Approximate values from a learned model for known or invented materials:

Compound  Space group  Method  Result
cubic Ca3ScO  Pm-3m, No. 221  ML-r2SCAN+rVV10  N(EF) including spin-orbit coupling 0.62 per eV per atom
MoSi  Pm-3m  ML-r2SCAN  reflectivity (550 nm) 47 %
orthorhombic BaYMnTe3  Pnma, No. 62  ML-r2SCAN  speed of sound (longitudinal) 3.3 km s⁻¹
monoclinic Co3RhSe8  C2/m, No. 12  ML-r2SCAN+rVV10  minimum Drude plasma frequency over polarization directions 3.1 eV
monoclinic Hf3Tl4HOF15  P21, No. 4  ML-r2SCAN  phonon contribution to the Helmholtz free energy (T = 600 K) -133 meV atom⁻¹
monoclinic Ce2H4N12  P21/c, No. 14  ML-r2SCAN+rVV10  elastic modulus c11 70 GPa
hexagonal Y6Sb2As  P-62m, No. 189  ML-r2SCAN  ρ0λ product 35 ×10⁻¹⁶ Ω m²
Gd3Zn4In3Rh2O16  C2/c  ML-r2SCAN+U  Debye temp. (from avg. phonon frequency) 620 K